Surrogate-model predictions

surrogate HSE06 predicts that the Be_Ga substitutional defect and Ti at a site normally held by Ga side by side in zinc-blende GaAs (remark: shallow levels aren't counted) has a 0/-1 charge-state transition energy above the VBM of 0.94 eV.

estimated HSE06 gives the Cu interstitial paired with the F_O substitutional defect at nearest-neighbour distance in monoclinic ZrO2 (P21/c) a fixed-charge binding energy (q = -1) of 0.46 eV.

ML-predicted HSE06 predicts that a N_B substitution paired with W substituting for B in bulk hexagonal BN (remark: shallow levels aren't counted) has a -1/-2 charge-state transition energy above the VBM of 5.41 eV.

ML-HSE06 predicts that the Na_Hf-P_Hf complex in Hf0.5Zr0.5O2 in hafnia's polar orthorhombic form, with Hf and Zr in alternate (001) planes has a binding energy of the -2 complex of 1.15 eV.

ML-estimated HSE06 gives the interstitial Ta atom [+5] in ZrSiO4 (zircon-type) a migration energy of 1.16 eV.

ML-estimated HSE06 predicts that a complex of a P atom occupying a Ga site and an extra, interstitial Ga atom in α-GaN has a binding energy of the 0 complex of 2.38 eV.

ML-predicted HSE06 predicts that the 1NN complex of C substituting for As with substitutional Mg on the B site in cubic BAs (remark: shallow levels aren't counted) has a transition level above valence band (-1/-2) of 0.47 eV.

ML-estimated HSE06 gives the P_Al-Te_O pair in α-Al2O3 a pair binding energy (P_Al(0) + Te_O(0) → P_Al–Te_O(0)) of 1.35 eV.

ML-HSE06 predicts that a nearest-neighbor pair of Mg substituting for In and Hf at an In site in crystalline InGaZnO4, with Ga and Zn ordered in rows has a defect-pair binding energy for Hf_In(+1) + Mg_In(-1) → Hf_In–Mg_In(0) of 0.44 eV.

ML-HSE06 gives Mg on Al's site next to interstitial Co in w-AlN (remark: shallow levels aren't counted) a transition level above valence band (+1/0) of 2.26 eV.

ML-HSE06 predicts that the nearest-neighbour configuration of one C atom in an interstitial position and the Mg_Si substitutional defect in diamond cubic Si (Fd-3m) has a complex binding energy, Mg_Si(0) + C_i(0) → Mg_Si–C_i(0) of 2.05 eV.

surrogate HSE06 gives Sc on the Si sublattice as a nearest neighbour of the O_i defect in 4H-SiC (remark: shallow levels aren't counted) a E(+1/0) − E_VBM of 0.54 eV.